Properties predicted by machine learning.

ML-r²SCAN predicts that AuHf3LaSr2O9 in Cm, no. 8 has a predicted band gap of 2.78 eV. an ML model of the study of a defect (r2SCAN, against HSE06's band edges) gives lithium substituting for manganese in SnMnAsP in Cc, no. 9 (remark: further charges may be stable) a defect's formation energy in mid-gap, under the growth that favours it of 0.60 eV. ML-r2SCAN, quasi-harmonic to first order gives Ir3Bi3Sr4Ba2O18 in C2/m, no. 12 a mean linear thermal expansion at 300 K by r2SCAN of 10.0 10⁻⁶/K. ML-r2SCAN+rVV10 with HSE06 band edges predicts that Ba(110) on CaWO4(001) (scheelite structure) has an electron barrier of 0.54 eV.